Estimates, from a fitted model

For each compound: ML-estimated volume per atom [Å³]; ML-estimated highest optical phonon frequency [cm⁻¹]
Ca2Ti5O12 | 12.01, 886
SmBiS2Se | 25.7, 264
NaAsH6C2O2 | 10.96, 2894
Li3GeH3O5 | 9.87, 2624
SiLi8C4Br2O2 | 14.43, 1591
CuC2Cl2O4 | 15.94, 1873
K6Sn2O7 | 19.18, 617
Rb8ZrBe3F18 | 17.21, 792
SnSbK5NO4Cl | 21.5, 855
ScAg4H7N2O2F2 | 10.95, 2463
Tl2Mn0.04Cu0.96H12Pb2O14 | 10.21, 2648
CaBaF4 | 16.40, 358
KCd2Br3 | 32.0, 198
BaGeAs2O8 | 13.90, 956
Tb9As2BrO18 (P21/c) | 14.41, 777
VAgO2F2 | 12.94, 914